Approximate values: calculated results with some random noise added.

Using approximate r2SCAN+rVV10, we find that the work of adhesion W_adh for rigid separation for chromium(110)/molybdenum diselenide monolayer is 1.76 J m-2.
Turning to substitutional Al on Si site 1 of plane 3, with 4 Si nearest neighbors, in sample 11 of an amorphous Ti0.50Si0.50 contact to Si, the approximate r2SCAN (VASP, relaxed, cells: 2) electron Schottky barrier shift Δφ_Bn amounts to 0.4 eV.
The approximate r2SCAN+rVV10 with HSE06 band edges functional places the valence band discontinuity ΔE_v (positive if higher in WTeSe) for monolayer hafnium triselenide stacked on monolayer WTeSe (remark: this method failed a lab check: barrier for holes) at 0.0 eV.
The value we adopt for the approximate DFT (r2SCAN) valence band discontinuity ΔE_v (positive if higher in AlN) of the AlN/GaN(0001) interface is -0.5 eV.
As for S on the O site adjacent to Cu on the Zn site in B4 ZnO (remark: Cu_Zn–S_O can rearrange into a lower defect), the E_b (positive if bound) for neutral pair from neutral constituents with approximate hybrid DFT (HSE06) comes out at 0.1 eV.
The approximate hybrid DFT (HSE06) number for the ΔE_m ([0 1 0] direction) of B(i) migration in orthorhombic YF3 (+3 charge state) is 1.18 eV.
Note on InAlAs (In fraction 0.0625)/indium arsenide, (001) orientation, at the in-plane lattice constant of InP: conduction band discontinuity ΔE_c (positive if higher in InAs) with approximate HSE06 + spin-orbit coupling is -0.65 eV.
